Approximate values from a learned model for materials that may not exist

monoclinic TaSb$_2$(10-1)/cubic NbRuSb(110) Schottky contact by ML-r²SCAN+rVV10 with HSE06 band edges (remark: this method failed a lab check) → electron barrier 0.38 eV
hexagonal Sn$_{21}$Ag$_8$Ga$_3$KCs$_7$ in P-6m2 by ML-r²SCAN, quasi-harmonic to first order → mean linear thermal expansion at 300 K by r2SCAN 19.5 10⁻⁶/K
Mn2AlNi3B in I41/amd by ML-r²SCAN → shear modulus 68 GPa
a-Be$_{0.5}$Hf$_{0.5}$O$_{0.91}$N$_{0.39}$/Si$_3$Ge by ML-r²SCAN with hybrid band edges (remark: a learned potential made the glass; this method failed a lab check) → electron barrier 1.65 eV
two-layer VTe by ML-r²SCAN+rVV10 (remark: this method failed a lab check) → work of separation 0.346 J/m²
Sr2CuO2Br in R-3m, interstitial H by ML-r²SCAN with HSE06 band edges (remark: further charges may be stable) → transition level above valence band (+1/0) 2.23 eV
film of Sc$_2$Pt on InP(100) by ML-r²SCAN with HSE06 band edges (remark: this method failed a lab check) → electron barrier 0.15 eV
W host with Sb solute at T = 850 K by ML-r²SCAN → free energy of segregation to grain boundaries -1.80 eV
amorphous Se$_{75}$Sb$_{14}$As$_{11}$ by ML-r²SCAN+D3 (remark: a learned potential made the glass) → estimated gap without tail states 1.26 eV
monoclinic Ga$_3$Co$_6$Fe in P2$_1$/m, (001) slab by ML-r²SCAN → surface energy 1.99 J/m²
orthorhombic CuLaBaTeSe$_2$ in Cmcm by ML-r²SCAN+rVV10 → mean electron effective mass 0.70 electron masses
monoclinic Cu$_2$Fe$_2$NpRb$_2$O$_8$ in P2$_1$ by ML-GGA-PBEsol → estimated band gap 0.10 eV